{"compound": "La2NaO6V", "space_group": "No. 83", "system": "temperature: 300", "method": "ML-DFT (r2SCAN)", "isotropic average of the lattice thermal conductivity tensor at 300 K without isotopic disorder (phonon Boltzmann equation, r2SCAN meta-GGA) [W/m-K]": 3.5}